Surrogate-model predictions for known or invented materials:

ML-r²SCAN gives the (110) Y$_{2}$HfSnW$_{2}$O$_{12}$ surface in Pc a specific surface energy of 0.88 J m⁻².

ML-r²SCAN predicts that the (0001) ZrNbHgC surface in P$\bar{3}$m1 has a specific surface energy of 1.14 J m⁻².

ML-r²SCAN gives the (010) Ga$_{3}$Pd surface in Pmmn a specific surface energy of 0.79 J m⁻².

ML-r²SCAN predicts that the (01$\bar{1}$1) Mg$_{2}$Pd$_{4}$In$_{3}$ surface in P$\bar{3}$m1 has a specific surface energy of 1.07 J m⁻².